These calculated values have been blurred a little, so none is exact

Calculations on the complex formed by a Sc atom occupying a Hf lattice site and a Ti atom occupying a Hf lattice site in HfO2 [Pca21] with approximate HSE06 yield a binding energy (Sc_{Hf}′ + Ti_{Hf}′ → (Sc_{Hf}-Ti_{Hf})′′, positive if bound) of 0.37 eV.